Task: estimate the ML-DFT (r2SCAN) result for Y3Rh9In3Si2 (P-62m, No. 189).
Answer: bulk modulus 161 GPa